Calculated results with some random noise added

When H at an interstitial site in the first coordination shell of P at a site normally held by Ge in germanium is calculated with approximate HSE06, the complex binding energy for total charge 0 is 0.96 eV.

We ran approximate HSE06 on a vacant O site next to a V_O vacancy in bixbyite Y2O3 and found that its pair binding energy (v_O(+2) + v_O(+2) → v_O–v_O(+4)) is -0.84 eV.

We ran approximate r2SCAN on Ar interstitial carrying total charge 0 in HfO2 in P21/c (monoclinic) and found that its kinetic barrier to long-range diffusion (within the (1 0 0) plane) is 2.88 eV.

We ran approximate r2SCAN on interstitial Mg carrying total charge +2 in YOF (rhombohedral) (remark: The lowest form's or the saddle's largest moves, in the smaller cell and then in HSE06, add up to over 0.8 Å, so HSE06's value is less sure) and found that its migration enthalpy (in all three dimensions) is 2.84 eV.

We ran approximate HSE06 on a complex of a H_i interstitial and an extra, interstitial oxygen atom in monoclinic ZrO2 and found that its Fermi-level-dependent binding energy at the host's own trapped hole's level is -1.26 eV.

We ran approximate HSE06 on N on O's site next to a vacancy of O in argutite (GeO2) and found that its +2/+1 level relative to the VBM is 0.53 eV.

We ran approximate HSE06 on mobile interstitial C, q = 0 in zinc-blende ZnTe and found that its hopping barrier for long-range diffusion (in all three dimensions) is 1.34 eV.

When the P_Si-P_Si complex in α-quartz SiO2 is calculated with approximate HSE06 (remark: the host may rearrange around P_Si–P_Si(-2)), the binding energy when E_F lies at the conduction band's bottom is 0.76 eV.

When Mg at a site normally held by Hf paired with C on the O sublattice at nearest-neighbour distance in HfZrO4 in Pc (an ordered alloy) is calculated with approximate HSE06 (remark: the host may rearrange around C_O–Mg_Hf(+4); C_O–Mg_Hf(+4) may not be converged), the ε(+4/+2) measured down from the conduction band edge is 2.84 eV.

When the Ga_Zn-Sn_Zn pair in B4 ZnO is calculated with approximate HSE06, the binding energy (positive if they attract) (Ga_Zn(+1) + Sn_Zn(+1) + e⁻ → Ga_Zn–Sn_Zn(+1)) is 0.22 eV.

We ran approximate HSE06 on a vacant B site paired with a single Be atom replacing B at nearest-neighbour distance in cubic BAs in F-43m and found that its fixed-charge binding energy (q = -1) is 0.11 eV.

When the O_N-V_Al pair in wurtzite AlN in P63mc is calculated with approximate HSE06, the energy of the +1/0 transition above the valence band top is 1.73 eV.

When a single S atom replacing N with a single C atom replacing Ga as its nearest neighbour in wurtzite GaN is calculated with approximate HSE06 (remark: the host may rearrange around C_Ga–S_N(0)), the energy of the +1/0 transition above the valence band top is 3.35 eV.

We ran approximate HSE06 on a nearest-neighbor pair of a Si atom occupying a Ga site and Hf substituting for In in crystalline InGaZnO4, with Ga and Zn ordered in rows and found that its complex binding energy with E_F at the conduction band's bottom is -0.07 eV.

When C replacing an Al atom next to N replacing an O atom in α-Al2O3 is calculated with approximate HSE06, the binding energy (positive if they attract) (C_Al(+1) + N_O(-1) → C_Al–N_O(0)) is 3.04 eV.

We ran approximate HSE06 on the S_P–V_P complex with charge +2 in GaP (zinc-blende) (remark: The guest and the vacancy have formal charges of one sign, so they may repel, and be kept together only by the definition) and found that its long-range migration barrier (in all three dimensions) is 2.19 eV.